Surrogate-model predictions

Compound, System, Method, Migration enthalpy [eV]
GaP, "Y_Ga-V_Ga pair [-3], zinc-blende", ML-predicted r2SCAN, 2.29